crystal	symmetry	system	theory	remark	E(0/−1) - E_VBM [eV]
SrMg8Hg3S12	P1	Sr monovacancy (V(Sr))	ML-HSE06	further charges may be stable	1.2
SbI3	R-3	Te on the I site (Te(I))	ML-r2SCAN+rVV10 with HSE06 band edges	further charges may be stable	0.8